Estimates only: a machine-learned model predicted what each named method would give, and no value below is a calculation or measurement. Some random noise has been added.

The short answer is that the surrogate r2SCAN relaxed work of separation (impurity left on the energetically preferred surface) for an interface holding F at 1/4 monolayer coverage between W(110) and ζ-Fe2N-type V2C(111) (remark: not checked against measurements) is 2.4 J/m².
We report the surrogate r2SCAN+rVV10 work of separation for HfO2(001) (baddeleyite structure) coated with Cd(0001), with 1.05 ML of F at the boundary (remark: this method failed a lab check: a work of adhesion's change between two substrates) as 1.8 J/m².
For SiGe, ordered as zinc blende (the real alloy is random) with substitutional Ba on the Si site sitting right next to Sc at an interstitial site (remark: all defects neutral), we find the surrogate HSE06 defect-defect binding energy to be 2.5 eV.
Our surrogate HSE06 estimate of the binding energy (separated minus paired, all defects neutral) for monolayer MoSe2 with a single Li atom replacing Mo sitting right next to one Hf atom adsorbed on the sheet is 5.31 eV.
With exchange and correlation described by surrogate HSE06, the complex binding energy (sum of the two neutral formation energies minus that of the neutral pair) for Fe at an interstitial site immediately neighbouring an interstitial Fe atom in GaP is 1.6 eV.
Next is a single vanadium atom replacing Si adjacent to Hf occupying one Si site in SiGe, ordered as zinc blende (the real alloy is random), where surrogate HSE06 puts the neutral-pair binding energy at 0.6 eV.
Density functional theory with surrogate r2SCAN+rVV10 puts the relaxed work of adhesion for Al3Sc(111)/rutile-type MgF2(110) with Mn at a coverage of 2/3 ML between film and substrate (remark: this method failed a lab check: a work of adhesion's change between two substrates) at about 0.8 J/m2.
Surrogate HSE06 binding energy (separated minus paired, all defects neutral) for Mn at an interstitial site next to Zn at a site normally held by Si in SiGe: 1.93 eV.
Within surrogate r2SCAN, the relaxed separation work (lower of the values for leaving the impurity on the film or on the substrate) for Pt(001) on Re-ended rhenium diboride-type ReB2(0001) with 2.3 atoms of O per square nanometre where the two meet (remark: not checked against measurements) comes to 4.0 J/m².
If surrogate HSE06 is used for the complex formed when B at an interstitial site joins a vacancy whose nearest neighbours include three Sb in germanium, the resulting interstitial binding energy (relative to the existing neutral cluster and a distant neutral interstitial, positive if bound) is 3.73 eV.
If you need the neutral binding energy (referenced to the two isolated neutral defects, positive if pairing is favoured) for one C atom in place of a host Cd atom as a nearest neighbour of As substituting for Te in zinc-blende CdTe, surrogate HSE06 gives 1.1 eV.
Surrogate r2SCAN puts the dopant segregation energy (best interface site relative to the semiconductor interior, negative if the interface is preferred) for Sn on a host lattice site in the interfacial region of Sb (arsenic type)/SiGe(001) (remark: an idealized interface) at -0.6 eV.
The table lists the surrogate r2SCAN+rVV10 relaxed work of separation for Rh(001) on delafossite-type PdCoO2(01-12) with 8.1e14 S atoms per square centimetre trapped beneath the film (remark: this method has passed no lab check, and failed one on pairs that react) as 1.01 J/m².
Within surrogate HSE06, the incremental binding energy (separate cluster and interstitial minus the combined complex, all neutral) for the vacancy-centred Te3V cluster in Ge (Fd-3m) with the F_i defect attached comes to about 1.8 eV.
For a system consisting of the nearest-neighbour pair of substitutional Sb on the Si site and substitutional Se in silicon, the surrogate HSE06 neutral-pair binding energy (positive when the pair is more stable than its separate neutral parts) is 0.5 eV.
